Surrogate-model predictions

estimated r2SCAN+rVV10 gives orthorhombic Na2PtO2 (001) covered by fcc Cu (111) (remark: this method failed a lab check: work of separation) a separation work of 0.8 J/m^2.
estimated r2SCAN+rVV10 predicts that tetragonal NbAs (101) covered by cubic SrMg (100) has a separation work of 2.4 J/m^2.